Output of a DFT surrogate for materials that may not exist (not simulated directly)

When amorphous Si₀.₅₃Al₀.₄₇O₀.₇₀₆N₀.₇₀₆ is calculated with ML-r²SCAN (remark: a learned potential made the glass), the static dielectric constant is 8.

We ran ML-r²SCAN on amorphous Hf₀.₉B₀.₁O₁.₃N₀.₄₃₃ (remark: a learned potential made the glass) and found that its static dielectric constant is 21.

We ran ML-r²SCAN on amorphous 56.1WO₃–22Y₂O₃–22SiO₂ (mol%) (remark: a learned potential made the glass) and found that its static dielectric constant is 11.

We ran ML-r²SCAN on amorphous Si37Al23Y20Co20 oxide (remark: a learned potential made the glass) and found that its static dielectric constant is 9.

When amorphous 43.4Ga₂O₃–45GeO₂–11.6Nb₂O₅ (mol%) is calculated with ML-r²SCAN (remark: a learned potential made the glass), the static dielectric constant is 11.

We ran ML-r²SCAN on amorphous 73.2SrO–18.3B₂O₃–3.7Na₂O–4.9TiO₂ (mol%) (remark: a learned potential made the glass) and found that its static dielectric constant is 11.

We ran ML-r²SCAN on amorphous 54Nb₂O₅–46Ga₂O₃ (mol%) (remark: a learned potential made the glass) and found that its static dielectric constant is 15.

When amorphous B₀.₆₂Si₀.₃₈O₁.₁₂₇N₀.₃₇₆ is calculated with ML-r²SCAN (remark: a learned potential made the glass), the static dielectric constant is 4.1.